Estimates, from a fitted model

For each compound: ML-estimated index of refraction; ML-estimated melting temperature [K]; ML-estimated room-temperature thermal conductivity [W/(m K)]; ML-estimated band gap [electronvolts]; ML-estimated Debye temperature θ_D [K]
F2 is 1.4 78 2.33 6.13 157
FeZnAsO is 3.7 1300 4.66 0.50 305
Bi3Ga5S12 is 2.8 1100 1.28 1.84 234
SrIrB2O6 (#148) is 1.9 1500 5.9 1.48 422
TlCsO2 is 2.2 1200 1.71 2.31 207
NH4PdF3 is 1.6 510 2.13 2.92 318
InLi3S3 is 2.1 1200 3.10 3.57 334
BiPYO4Br is 2.1 1300 1.70 3.07 307
CdB4S7 is 2.5 1100 3.82 3.39 405
Ba2CO4 is 1.7 1600 2.08 5.52 255
CaBr2O6 is 1.7 730 1.96 5.44 280
samarium orthoantimonate is 2.0 2000 5.2 4.13 427
LiPO2 is 1.6 810 4.28 6.34 422
MnSi4Mo2O13 is 1.9 1600 4.65 2.37 554
Na0.2Cr0.99Ti1.8O4 is 2.6 2000 4.06 0.37 607
Co2CS3Cl2 is 2.2 770 2.66 2.56 228
KLiSeO4 is 1.5 900 1.61 5.35 312
nitrogen trichloride is 1.8 190 1.58 3.74 160
Ti3ZrBaO9 is 2.2 2000 1.61 3.38 500
LiBrO3 is 1.7 570 1.43 5.66 322
K2Ca3Bi6S13 is 3.2 1200 0.85 1.35 222
GdCs9Te6 is 2.1 1100 0.60 2.57 102
MnIn2Nd2O8 is 2.2 1800 1.92 2.13 431
Cr3Mg2Na2O12 is 1.9 1100 3.06 2.41 440
Cs2Ga2Pt0.25S4.75 is 2.0 1100 0.90 2.36 182
PbHBrO4 is 1.9 620 0.87 3.67 192
Cs3GeN2 (#15) is 2.3 790 1.17 1.47 131
Cd2GeBr8 is 1.9 550 0.52 3.52 132
CrTaS4 is 3.6 1500 5.4 0.76 273
RbAgC2N2 is 1.5 510 1.21 4.36 147
C1.99N0.01 is 2.4 2400 1539 5.10 2140
Rb2CuI4H4O2 is 1.8 570 0.61 2.80 137